Output of a DFT surrogate for real and hypothetical materials.

ML-DFT-r2SCAN gives Ta₂ZnAl₃ (P6₃/mmc, No. 194) a ρλ along the most favorable axis of 16 ×10⁻¹⁶ Ω m². ML-DFT-r2SCAN predicts that MgMn₆Zn₆CdAs₈ (Pc, No. 7) has an atomisation energy per atom of 2.8 eV/atom. ML-DFT-r2SCAN gives WNiP (P6̄2m, No. 189) an imaginary part of the interband dielectric function at 1.25 eV of 28. ML-r2SCAN with spin–orbit coupling gives C8H24SbTiSi2 (P-1) a VB spin-splitting coefficient α of 0.000 eV Å.